W3SO5 (R3m) | ML-r2SCAN+rVV10 | shear modulus: 58 GPa